Machine-learning estimates, not calculations

Q: What does ML-r2SCAN+rVV10 give for a film of CuAu (101) on WC (10-10)?
A: The interfacial work of separation is 2.7 J/m².

Task: estimate the ML-r2SCAN+rVV10 result for a film of Pt2Si (112) on MoSe2 (0001) (remark: this method failed a lab check: work of separation).
Answer: interfacial work of separation 0.7 J/m²

Q: What does ML-r2SCAN+rVV10 give for a film of TaGe2 (10-11) on TiSi2 (001) [Fddd]?
A: The interfacial work of separation is 2.7 J/m².

Q: What does ML-r2SCAN+rVV10 give for a film of VFeSb (110) on CuGaS2 (101)?
A: The interfacial work of separation is 1.8 J/m².

Task: estimate the ML-r2SCAN+rVV10 result for a film of Mo3Ga (111) on ZrGe (001).
Answer: interfacial work of separation 3.5 J/m²

Task: estimate the ML-r2SCAN+rVV10 result for Fm-3m Ag(110) on R-3m Bi2GeTe4(0001) (remark: this method failed a lab check: work of separation).
Answer: interfacial work of separation 0.8 J/m²

Q: What does ML-r2SCAN+rVV10 give for a film of YGa2 (10-11) on Pd2Si (11-21)?
A: The interfacial work of separation is 2.5 J/m².

Task: estimate the ML-r2SCAN+rVV10 result for a film of Zr3Te (100) on Rh2P (100).
Answer: interfacial work of separation 4.3 J/m²

Task: estimate the ML-r2SCAN+rVV10 result for Pm-3m Sc3InN(100) on Pa-3 ZnSe2(100) (remark: this method failed a lab check: work of separation).
Answer: interfacial work of separation 3.8 J/m²

Task: estimate the ML-r2SCAN+rVV10 result for In (101) on Si-terminated La2SiO5 (010) (remark: this method failed a lab check: a work of adhesion's change between two substrates).
Answer: interfacial work of separation 0.5 J/m²

Q: What does ML-r2SCAN+rVV10 give for Pt (001) on V-terminated V3Si (001) (remark: this method has passed no lab check, and failed one on pairs that react)?
A: The interfacial work of separation is 5.9 J/m².

Q: What does ML-r2SCAN+rVV10 give for a film of PtTe (0001) on KDyS2 (0001) (remark: this method failed a lab check: work of separation)?
A: The interfacial work of separation is 0.3 J/m².

Q: What does ML-r2SCAN+rVV10 give for a film of cubic GeTe (110) on KLaS2 (10-14)?
A: The interfacial work of separation is 0.5 J/m².

Task: estimate the ML-r2SCAN+rVV10 result for a film of CaAg (111) on Nb3Ge (110).
Answer: interfacial work of separation 2.1 J/m²

Task: estimate the ML-r2SCAN+rVV10 result for a film of YSe (100) on CuAl (001).
Answer: interfacial work of separation 1.7 J/m²

Task: estimate the ML-r2SCAN+rVV10 result for Fm-3m CoO(100) on I-42m Cu2HgSiTe4(001).
Answer: interfacial work of separation 0.9 J/m²